Pd₂FeY₆ [P2₁/c]
functional: ML-DFT-r2SCAN
electrical resistivity at 300 K: 211 μΩ·cm

Au₄RhBa₈ [R3̄m]
functional: ML-DFT-r2SCAN
electrical resistivity at 300 K: 71 μΩ·cm

WLa₂ [I4/mcm]
functional: ML-PBEsol+SOC
electrical resistivity at 300 K: 96 μΩ·cm

Pd₄Mg₂Sb [P4/mmm]
functional: ML-DFT-r2SCAN
electrical resistivity at 300 K: 15.1 μΩ·cm

CuTaTi [P4/nmm]
functional: ML-DFT-r2SCAN
electrical resistivity at 300 K: 27.3 μΩ·cm

delta-niobium(III) nitride
functional: ML-DFT-r2SCAN
electrical resistivity at 300 K: 20.8 μΩ·cm

Er₄S₃ [R3̄m]
functional: ML-DFT-PBEsol
electrical resistivity at 300 K: 51 μΩ·cm

Fe₆Ga₁₂Al₃Ti₂Ge [Pmmn]
functional: ML-DFT-r2SCAN
electrical resistivity at 300 K: 79 μΩ·cm